Estimates, from a fitted model

For each compound: ML-estimated forbidden gap [eV]; ML-estimated highest phonon frequency [cm-1]; ML-estimated formation enthalpy [eV/atom]; ML-estimated thermal conductivity λ [W/(m K)]; ML-estimated Debye temperature θ_D [K]
CeO0.31S1.69, 1.89, 447, -2.4, 1.84, 302
Rb1.54Cu0.65Ti7.35O16, 2.41, 930, -3.1, 2.19, 514
O0.2Rb0.8I, 2.26, 349, -1.4, 0.417, 105
Cu2PtF6, 2.86, 609, -1.6, 2.47, 261
RuSe1.88S0.12, 0.90, 328, -0.57, 8.3, 403
KZrSbTe4, 0.68, 223, -0.77, 0.66, 151
Si4SrO9, 7.26, 1141, -3.2, 2.53, 633
BaHo2SiS6, 3.02, 528, -2.0, 0.95, 278